Surrogate-model predictions

Crystal  Theory  Remark  Work of separation W_sep [J/m2]
β-Zr2N2S (0001) covered by AuCu3-type TmIn3 (110)  ML-r2SCAN+rVV10  this method failed a lab check: work of separation  1.41
chalcopyrite AgAlTe2 (110) covered by orthorhombic BaAg2 (011)  ML-r2SCAN+rVV10  this method failed a lab check: work of separation  0.9
tetragonal NbPd3 (101) covered by tetragonal CrO2 (100)  ML-r2SCAN+rVV10  -  3.59
TiSi2 (010) (Cmcm) covered by β-Mn-type Mo3Al2C (100)  ML-r2SCAN+rVV10  -  4.05
tetragonal Mo5Ge3 (110) covered by rhombohedral Ni3C (01-12)  ML-r2SCAN+rVV10  -  4.17
Sr(001) on TaSi2(11−21) (C40 structure)  ML-r2SCAN+rVV10  this method has passed no lab check, and failed one on pairs that react  1.6
rhombohedral Cs2O (0001) covered by orthorhombic PbO (100)  ML-r2SCAN+rVV10  -  0.3
monoclinic ZnWO4 (010) covered by fcc Th (110)  ML-r2SCAN+rVV10  this method failed a lab check: work of separation  1.84